Task: estimate the ML model of the study of adsorption in HSE06+D4 (starting from r2SCAN's structures) result for the (10-1) surface of AgTe16As4Ir3 (P2/m).
Answer: hydrogen adsorption energy E_ads at the HSE06-D4 level -0.26 eV

Task: estimate the ML-r2SCAN result for a-(MgO)0.727(ZrO2)0.171(Nb2O5)0.07(SrO)0.032 (remark: a learned potential made the glass).
Answer: εs 15.3

Q: What does ML-r2SCAN+rVV10 give for Sr2TiO4 (001) with a PrNbO4 (010) overlayer (remark: this method failed a lab check)?
A: The work of separation is 1.19 J m-2.

Q: What does ML-r2SCAN give for Re2Cr2Nb18Ba3O55 (R-3m)?
A: The electron effective mass m* is 2.8 m₀.